Estimates, from a fitted model

ML-estimated volume per atom [Å³]
CaC5O6N3H5 | 10.42
HgSHCl | 21.1
Yb2Si | 26.2
K2Sc11S2O25 | 12.39
Ce3FeI3 | 34.4
BaH3C3O7 (P21/c) | 11.09
Al3MgSiBO9 | 10.95
Zr6Pt2Mn (No. 189) | 19.80
TeH3OCl3 | 17.90
Ta4Ag3Se8 | 20.9
K3VAs3NO9 | 16.44
Y6MgSi7Fe2Ge4 | 18.62
Rh4Pb3O9F6 | 12.64
Mg2Cu2NiBr10 | 26.2
NdGd10Ti9Si16 | 19.40
Zr5PdSi3 | 18.26
Mo0.26W0.74Se0.72S1.28 | 18.72
LiGdGe2O6 | 12.34
YbPd2 | 17.73
Hf2AgPdF11 | 15.36
LaTi2Si2 | 19.46
H9CN7Cl2 | 10.23
Bi2Fe5I21 | 38.7
KGdO2 | 16.69
ScH11Cr2C3NO10 | 9.58
NdRh2.9Co0.1B | 14.82
EuAl8Cd3S16 | 22.6
Ba2DyPrO6 | 16.95
Gd5Os3 (No. 140) | 23.6
LuGd2IO4 | 17.76
CsMoCl3O2 | 25.4
Li2SeMoO6 | 12.67